Predictions of a model fitted to DFT for materials that may not exist

With ML-r²SCAN with HSE06 band edges, we obtain for Os on SiGe(110) (remark: this method failed a lab check) a Schottky barrier height for electrons of 0.57 eV.
Calculations on Rb3FeO4 in P2/c with ML-r²SCAN+U yield an effective mass of electrons of 15.2 m0.
Calculations on ScBaSbS in P4/nmm with ML-r2SCAN meta-GGA yield a predicted electronic band gap of 0.00 eV.
Calculations on AgLaCaSe₂S in Cmcm with ML-r²SCAN and r²SCAN+rVV10 yield a high-frequency dielectric constant of 6.75.
Calculations on glaserite-type V₂ScK₃O₈ with ML-r2SCAN meta-GGA yield an optical dielectric constant calculated with r2SCAN of 3.36.
With ML-r²SCAN+rVV10, we obtain for a CuYTe₂(2 1 1̄) slab in P2/m an ionization potential of 4.83 eV.
With ML-r2SCAN meta-GGA, we obtain for the crystalline W₃Zr–ZrO₂ interface, with 7 O/nm² at the interface (remark: a learned potential made the glass) a rigid work of separation of 3.32 J m-2.
With ML-r2SCAN meta-GGA, we obtain for crystalline TaAlCu2 on amorphous HfSiO4 with 4.5 O/nm² between them (remark: a learned potential made the glass) a rigid work of separation of 2.03 J m-2.
Calculations on GaCu₁₁La in C2/m with ML-r2SCAN meta-GGA yield a plasma energy of 4.47 eV.
With ML-r²SCAN on a learned potential's paths, we obtain for Niᵢ migration in Ni₈CoFe₂GeTe₁₀ in C2/m (path: the easiest) a migration energy barrier of 0.74 eV.
With ML-r²SCAN+rVV10, we obtain for a-Si-Al-Hf-O (cation ratio Si:Al:Hf = 51:26:23) (remark: a learned potential made the glass) a density of 4.02 g cm⁻³.
With ML-r2SCAN meta-GGA, we obtain for Ni-B-Ta amorphous alloy (38 at.% B and 24 at.% Ta, balance Ni) (remark: a learned potential made the glass) a formation energy per atom of -0.28 eV atom⁻¹.
With ML-HSE06 hybrid DFT, we obtain for Al on Be's site in Be2GeSiP4 in I-4 (remark: further charges may be stable) a (+/0) CTL above the VBM of 1.53 eV.
Calculations on ordered Cs₀.₅Rb₀.₅Br in P4/mmm with ML-r²SCAN+rVV10 yield a mh* of 1.98 m0.
With ML-r²SCAN with HSE06 band edges, we obtain for Br_Se in HfAg₂BaSe₄ in I222 (optimal growth conditions for forming the defect) (remark: further charges may be stable) a defect formation energy at mid-gap of 1.60 eV.
Calculations on amorphous Nb68P19La13 oxide with ML-r²SCAN+rVV10 (remark: a learned potential made the glass) yield an elastic modulus (E) of 62 GPa.